# Estimates from a network trained on simulations for real and hypothetical materials (not simulated directly)

ML-r2SCAN+rVV10 run on stack of two AcAgP₂Se₆ monolayers (remark: this method failed a lab check) finished: ideal work of separation = 0.264 J/m^2
ML-r2SCAN+rVV10 run on bilayer AgSbO2 (remark: this method failed a lab check) finished: ideal work of separation = 0.411 J/m^2
ML-r2SCAN+rVV10 run on stack of two CoNiSe₄ monolayers (remark: this method failed a lab check) finished: ideal work of separation = 0.686 J/m^2
ML-r2SCAN+rVV10 run on bilayer V2PdSe6 (remark: this method failed a lab check) finished: ideal work of separation = 0.378 J/m^2
ML-r2SCAN+rVV10 run on stack of two ThLaTe₆ monolayers (remark: this method failed a lab check) finished: ideal work of separation = 0.364 J/m^2
ML-r2SCAN+rVV10 run on bilayer NbNiTe3 (remark: this method failed a lab check) finished: ideal work of separation = 0.359 J/m^2
ML-r2SCAN+rVV10 run on stack of two PbAs₂Te₄ monolayers (remark: this method failed a lab check) finished: ideal work of separation = 0.342 J/m^2
ML-r2SCAN+rVV10 run on stack of two SiTe monolayers (remark: this method failed a lab check) finished: ideal work of separation = 0.300 J/m^2
ML-r2SCAN+rVV10 run on bilayer Ni3Br8 (remark: this method failed a lab check) finished: ideal work of separation = 0.250 J/m^2
ML-r2SCAN+rVV10 run on stack of two TaReTe₄ monolayers (remark: this method failed a lab check) finished: ideal work of separation = 0.347 J/m^2
ML-r2SCAN+rVV10 run on bilayer TiCl2 (remark: this method failed a lab check) finished: ideal work of separation = 0.198 J/m^2
ML-r2SCAN+rVV10 run on stack of two TaPtTe₄ monolayers (remark: this method failed a lab check) finished: ideal work of separation = 0.368 J/m^2
ML-r2SCAN+rVV10 run on stack of two Sb₂PO₅(OH) monolayers (remark: this method failed a lab check) finished: ideal work of separation = 0.318 J/m^2
ML-r2SCAN+rVV10 run on stack of two SrI₂ monolayers (remark: this method failed a lab check) finished: ideal work of separation = 0.180 J/m^2
ML-r2SCAN+rVV10 run on stack of two As₃Se₄ monolayers (remark: this method failed a lab check) finished: ideal work of separation = 0.317 J/m^2
ML-r2SCAN+rVV10 run on stack of two NiSO₃ monolayers (remark: this method failed a lab check) finished: ideal work of separation = 0.326 J/m^2